Values estimated by a neural network (not calculations)

With ML-r²SCAN+rVV10 with HSE06 band edges, we obtain for Pm-3m ScAl3(110) on R-3m RbHoS2(10-14) (remark: this method failed a lab check; 4f levels left out) a φBn of 0.53 eV.
Calculations on monolayer α-In2Se3 (octahedral In down) on Ag(111) with ML-r²SCAN+rVV10 yield an unrelaxed separation energy per unit area of 0.87 J m-2.
Calculations on PmTl2PbCl7 (promethium thallium lead chloride) (R3m, No. 160) with ML-r²SCAN+rVV10 yield a hole mass of 1.76 m₀.
With ML-DFT-HSE06, we obtain for a-Si23Sc12.6Ti2.7O44.4N17.3 (remark: a learned potential made the glass) a predicted bandgap with tail states of 3.67 eV.
With ML-DFT-r2SCAN, we obtain for a (113) slab of intermetallic Au2ZrWOs4 (P4/mmm, No. 123) a workfunction of 4.66 eV.
With ML-r²SCAN+rVV10, we obtain for a-Hf13.4Zr10.6Ta8O68 (remark: a learned potential made the glass) a mass density of 7.83 g/cm³.
Calculations on a (212) slab of Ga2InAsTe3 (P-1, No. 2) with ML-DFT-r2SCAN yield a surface energy per unit area of 0.36 J m-2.
With ML-r²SCAN with HSE06 band edges, we obtain for substitutional Sn on the In site in Cu2InAlS4 (copper indium aluminum sulfide) (I-4, No. 82) (remark: further charges may be stable) an acceptor ionization energy (0/1−) of 1.64 eV.
Calculations on Ru alloyed with K (T = 550 K) with ML-DFT-r2SCAN yield a GB segregation free energy of -1.74 eV.
With ML-r²SCAN+rVV10 with HSE06 band edges, we obtain for IrO2(100)/BeSe(110), coincidence cell 2 (remark: this method failed a lab check) a φBn of 2.42 eV.
With ML-PBEsol+U, we obtain for Ac5V2O12 (actinium vanadium oxide) (C2, No. 5) an electronic dielectric constant of 4.82.
With ML-DFT-r2SCAN, we obtain for the (001) surface of Tl2K4O (I4/mmm) a workfunction of 2.25 eV.
With ML-DFT-r2SCAN, we obtain for Zn2Si3Ge2Au7 (Pmmn) (remark: without LO-TO splitting) an ω_max(Γ) of 329 1/cm.
Calculations on AlSCl (P3m1, No. 156) with ML-DFT-r2SCAN yield a G-modulus of 13.8 GPa.
Calculations on amorphous antimony-selenium-sulfur (7 at.% Sb, 62 at.% Se and 31 at.% S) with ML-r²SCAN with HSE06's shift (remark: a learned potential made the glass; this method failed a lab check) yield a predicted Eg (Tauc) of 1.55 eV.
Calculations on TlGaO2(OH)2 (Cm) with ML-r²SCAN+U+rVV10, with HSE06's ε∞ yield a static k value of 10.3.
With ML-r²SCAN+rVV10, we obtain for Sr2ZnSbP (Cmc21, No. 36) (at 300 K) a kL (no isotope scattering) of 2.13 W/mK.
Calculations on the diamond-structured C(001)–Zn(0001) interface with ML-r²SCAN+rVV10 with HSE06 band edges yield a φBn of 4.34 eV.
Calculations on amorphous Sb34Se50Te16 with ML-DFT-HSE06 (remark: a learned potential made the glass) yield a predicted band gap excluding tail states of 1.46 eV.
Calculations on Pt4SnO10 (platinum tin oxide) (P-421m, No. 113) with ML-TASK yield a predicted electronic band gap of 0.88 eV.
With ML-DFT-r2SCAN, we obtain for a (10-1) slab of Cu4MnSi2S7 (C2, No. 5) an ionization potential of 5.38 eV.
Calculations on CdF2(111) deposited on YPtSb(110) with ML-r²SCAN+rVV10 with HSE06 band edges yield an Ev(CdF2) - Ev(YPtSb) of -5.10 eV.
Calculations on CaLaCrGeO6 (Pc, No. 7) with ML-r²SCAN, with HSE06's ε∞ yield a static k value of 19.1.
With an ML model of the study of adsorption in HSE06+D4 (starting from r²SCAN's structures), we obtain for a (011) slab of intermetallic LuTa2Pt2 (Immm, No. 71) a HSE06+D4 adsorption energy of oxygen of -2.82 eV.